Machine-learning estimates, not calculations

Calculations on Fd-3m Bi2Ir2O7(111) on P-3m1 SnS2(0001) with ML-predicted r²SCAN+rVV10 (remark: this method failed a lab check: work of separation) yield an interface separation energy of 1 J/m².
With ML-predicted r²SCAN+rVV10, we obtain for I4/mmm TaNi2(112) on P6/mmm ZrB2(10-11) an interface separation energy of 4.6 J/m².